Estimates, from a fitted model

For each compound: ML-estimated volume per atom [Å³]; ML-estimated hardness [GPa]; ML-estimated modulus of rigidity [GPa]
Eu2GeBr0.1Cl1.9O3 is 19.29 3.5 26
Sr2MnRu2S6O is 19.88 3.4 27
Pd2W3N is 13.29 11 130
K(AgSe)2 is 24.9 0.52 13
ScIn is 22.7 1.3 30
K2CoScF7 is 14.56 2.8 32
TmV2PO9 is 12.82 6.5 42
Rb3Ho3Ta4S16 is 25.8 2.4 17
SmOsSb3 is 23.6 4.0 47
B2RhTa is 10.42 18 140
KLaP4O12 (potassium lanthanum tetraphosphate) is 13.77 5.4 28
Ni0.5Co0.5Sn is 16.90 5.6 59
Cu0.94O0.06I2 [C2/m] is 32.2 1.0 8
Cu2CdSi0.5Ge0.5Se4 is 22.6 2.6 24
Ag11H2N2OF5 is 14.20 1.5 13
Dy2Br3N [P-1] is 26.0 2.3 17
Sr5Pb2WO12 is 14.81 4.9 53
NdYO3 is 14.72 7.4 72
Zr5As3 is 19.63 7.8 65
CrNO4 is 11.86 3.4 30
Ho2TiSO4 is 14.06 6.9 65
Mg3RbBe3B3O9F4 is 10.91 7.3 50
Zn3Ho2(PS4)4 is 22.4 2.8 19
SiAg2PbO4 [Pc] is 14.67 3.2 19
Zn2Pt21B20 is 11.29 10 70
VAgCCl3O2 is 19.35 2.0 9
GeO [P-6m2] is 15.24 4.2 30
K11LiCu4O16 is 16.81 2.1 13
SrLiAl2Sb2As is 25.5 3.5 28
K10Si9Ni3S26 is 24.2 1.8 12
Ba2YbCrAs0.9V0.1O3 is 18.79 5.0 37
BeVH4NO4 [P63] is 9.47 2.9 21